Estimated by a model fitted to DFT

compound  space group  case  functional  result
theta-Al2O3  -  lithium-germanium pair (Li_i–Ge_Al)  ML-HSE06  binding energy (positive if they attract) (Ge_Al(-1) + Li_i(-1) → Ge_Al–Li_i(-2)) 0.7 eV
o-HfO2  No. 29  nickel-lanthanum pair (Ni_i–La_Hf)  ML-estimated HSE06  binding energy (positive if they attract) (Fermi level at the host's own trapped hole's level) 0.3 eV
4H-SiC  P63mc  Be on C's site next to P on Si's site  estimated HSE06  binding energy (positive if they attract) (Fermi level at mid-gap) 1.96 eV
zinc-blende GaAs  F-43m  I on As's site next to interstitial Na  ML-HSE06  binding energy (positive if they attract) (I_As(+2) + Na_i(+1) → I_As–Na_i(+3)) -0.62 eV